Surrogate-model predictions

Within ML-DFT-r2SCAN, Zr migration by the interstitial mechanism in GaP (F-43m) (zinc-blende, charge +2) is found to have a migration barrier of 1.7 eV. Within surrogate DFT-r2SCAN, interstitial aluminum (Al_i) diffusion in monoclinic HfO2 (P2_1/c) (+1 charge state) is found to have a migration barrier of 2.5 eV. Within ML-estimated DFT-r2SCAN, In migration by the vacancy mechanism in ZrO2 (P42/nmc) (tetragonal, on Zr's site, paired with a vacancy of Zr, charge -5) is found to have a migration barrier of 2.75 eV. Within ML-estimated DFT-HSE06, interstitial copper (Cu_i) diffusion in bulk 2H-WS2 (P6_3/mmc) (neutral) is found to have a migration barrier of 0.62 eV.